Learned estimates of DFT results for materials that may not exist (not simulated directly).

At the ML-r2SCAN meta-GGA level, CsCdHfF7 (I-42m) shows a gap slope with pressure of 49 meV/GPa. At the ML-r2SCAN+rVV10 level, Ce2TeSeS (R3m) shows a gap slope with pressure of -40 meV/GPa. According to ML-r2SCAN+rVV10, Na2TlLaBr6 (Pmmn) has a gap slope with pressure of -19 meV/GPa. At the ML-r2SCAN+rVV10 level, C4H12Cu2F4N2O4 (C2/c) shows a gap slope with pressure of -39 meV/GPa. According to ML-r2SCAN+rVV10, Cs3GeS3 (C2/c) has a gap slope with pressure of 68 meV/GPa. According to ML-r2SCAN meta-GGA, RbBe2F5 (P4132) has a gap slope with pressure of 170 meV/GPa. According to ML-r2SCAN+U, Ba3TiMo2O9 (C2) has a gap slope with pressure of -12 meV/GPa. According to ML-r2SCAN meta-GGA, BiY3S6 (P4/mmm) has a gap slope with pressure of -31 meV/GPa.